- Y3ZnSn3 in #12: ML-r2SCAN Drude plasma energy ħΩ_p 2.20 eV